Estimates from a network trained on simulations for possibly hypothetical materials (not simulated directly).

* monolayer Bi2Se3 on Pd(111): ML-r²SCAN+rVV10 unrelaxed work of separation 1.56 J/m²
* HfTe2/1L InSe: ML-r²SCAN+rVV10 unrelaxed work of separation 0.26 J/m²
* monolayer phosphorene on Ti(0001): ML-r²SCAN+rVV10 unrelaxed work of separation 5.78 J/m²
* Pd(110)/1L PbI2: ML-r²SCAN+rVV10 unrelaxed work of separation 1.54 J/m²
* Zr(0001)/1L HfS2: ML-r²SCAN+rVV10 unrelaxed work of separation 2.89 J/m²
* In(001)/1L MoS2: ML-r²SCAN+rVV10 unrelaxed work of separation 0.43 J/m²
* monolayer SnS2 on Cu3Au(111): ML-r²SCAN+rVV10 unrelaxed work of separation 1.33 J/m²
* Rh(110)/1L WSi2N4: ML-r²SCAN+rVV10 unrelaxed work of separation 0.83 J/m²
* NbS2/1L ZrS3: ML-r²SCAN+rVV10 unrelaxed work of separation 0.28 J/m²
* monolayer phosphorene on Al(100): ML-r²SCAN+rVV10 unrelaxed work of separation 0.70 J/m²
* monolayer BiOI on VSe2: ML-r²SCAN+rVV10 unrelaxed work of separation 0.25 J/m²
* Pd(100)/1L GeSe: ML-r²SCAN+rVV10 unrelaxed work of separation 2.93 J/m²
* PdTe2/1L SnSe: ML-r²SCAN+rVV10 unrelaxed work of separation 0.43 J/m²
* As(01-12)/1L Sb2Te3: ML-r²SCAN+rVV10 unrelaxed work of separation 0.35 J/m²
* NbN(100)/1L α-In2Se3 (octahedral In down): ML-r²SCAN+rVV10 unrelaxed work of separation 1.88 J/m²
* VN(100)/1L GaTe: ML-r²SCAN+rVV10 unrelaxed work of separation 0.40 J/m²
* Sn(100)/1L MoTe2: ML-r²SCAN+rVV10 unrelaxed work of separation 0.42 J/m²
* TiSe2/1L Bi2Se3: ML-r²SCAN+rVV10 unrelaxed work of separation 0.25 J/m²
* Sn(101)/1L PdS2: ML-r²SCAN+rVV10 unrelaxed work of separation 0.43 J/m²
* Ru(10-11)/1L GaS: ML-r²SCAN+rVV10 unrelaxed work of separation 1.32 J/m²
* TiTe2/1L PdSe2: ML-r²SCAN+rVV10 unrelaxed work of separation 0.27 J/m²
* VSe2/1L SnO: ML-r²SCAN+rVV10 unrelaxed work of separation 0.24 J/m²
* TaS2/1L GeS: ML-r²SCAN+rVV10 unrelaxed work of separation 0.37 J/m²
* Rh(110)/1L GeS: ML-r²SCAN+rVV10 unrelaxed work of separation 4.39 J/m²
* Tl(10-10)/1L MoS2: ML-r²SCAN+rVV10 unrelaxed work of separation 0.45 J/m²
* Mg(10-10)/1L Sb2Te3: ML-r²SCAN+rVV10 unrelaxed work of separation 0.82 J/m²
* TiN(110)/1L PbI2: ML-r²SCAN+rVV10 unrelaxed work of separation 1.61 J/m²
* Td-MoTe2/1L Sb2Te3: ML-r²SCAN+rVV10 unrelaxed work of separation 0.27 J/m²
* Y(10-10)/1L BiOI: ML-r²SCAN+rVV10 unrelaxed work of separation 1.32 J/m²
* TiS2/1L SnO: ML-r²SCAN+rVV10 unrelaxed work of separation 0.25 J/m²
* Sn(101)/1L GaSe: ML-r²SCAN+rVV10 unrelaxed work of separation 0.28 J/m²
* ZrC(100)/1L α-In2Se3 (octahedral In down): ML-r²SCAN+rVV10 unrelaxed work of separation 0.70 J/m²